Estimated by a model fitted to DFT

We ran surrogate r2SCAN on interstitial hafnium diffusion in TiO2 [P42/mnm] (rutile, charge +2) and found that its migration barrier is 1.82 eV.
When Br(O) diffusing via V(O) carrying total charge +1 in GeO2 [P3121] (α-quartz) is calculated with ML-predicted HSE06, the rate-limiting migration barrier is 3.64 eV.
We ran ML-r2SCAN on substitutional Cr on the Si sublattice diffusing with a Si vacancy in charge state 0 in silicon and found that its energy barrier for diffusion (excluding formation) is 1.53 eV.
When the 0 state of W_Y + V_Y complex in rhombohedral YOF is calculated with estimated r2SCAN, the rate-limiting migration barrier is 3.6 eV.
We ran ML-r2SCAN on Si-site Li with an adjacent Si vacancy with charge -3 in 4H-SiC and found that its migration energy is 3.47 eV.
We ran ML-predicted HSE06 on interstitial Sn atoms in the +2 charge state in ZrO2 (monoclinic) and found that its long-range migration barrier is 2.34 eV.
When the +2 state of Ta(i) in ZnSe (zinc-blende) is calculated with ML-predicted r2SCAN, the hopping barrier for long-range diffusion is 1.36 eV.
When Ca migration by the interstitial mechanism in CdTe [F-43m] (zinc-blende, charge +2) is calculated with ML-r2SCAN, the rate-limiting migration barrier is 0.91 eV.
When Co migration by the interstitial mechanism in AlAs [F-43m] (zinc-blende, charge 0) is calculated with ML-predicted r2SCAN, the diffusion barrier is 0.44 eV.
We ran ML-r2SCAN on Pd(i)^+4 in Al2O3 (corundum) and found that its migration barrier is 4.35 eV.
We ran ML-estimated r2SCAN on vacancy-mediated Fe_Hf (V_Hf partner) in the -4 charge state in HfO2 [P21/c] (monoclinic) and found that its rate-limiting migration barrier is 2.53 eV.
We ran ML-estimated r2SCAN on interstitial B in charge state +3 in ZnTe (zinc-blende) and found that its activation energy for migration is 0.77 eV.